Estimated by a model fitted to DFT

Within ML-estimated r2SCAN+rVV10, ZrB₁₂(100)/Ca₂Sn(001) (remark: this method failed a lab check: work of separation) is found to have a separation work of 2.08 J/m2.
Im-3m V(111) on P63/mmc Ho(10-10) was studied in ML-estimated r2SCAN+rVV10, where its separation work equals 3.31 J/m2.
Y(0001) on B-ended W2B(001) (CuAl2 structure) was studied in ML-estimated r2SCAN+rVV10 (remark: this method has passed no lab check, and failed one on pairs that react), where its ideal work of separation (W_sep) equals 3.51 J/m2.
ZrSiS(001)/Cu₂ZnSnSe₄(001) was studied in ML-estimated r2SCAN+rVV10 (remark: this method failed a lab check: work of separation), where its separation work equals 0.47 J/m2.